A fitted model's guesses for possibly hypothetical materials (not simulated directly)

crystal & space group & theory & remark & result \\
\hline
tetragonal BiTeP6H9Se5 & P-421m & ML-r2SCAN+rVV10 & - & hole mass 1.37 m_e \\
K2MgH4(001) covered by Ag(100) & - & ML-r2SCAN+rVV10 with HSE06 band edges & this method failed a lab check & electron barrier 1.83 eV \\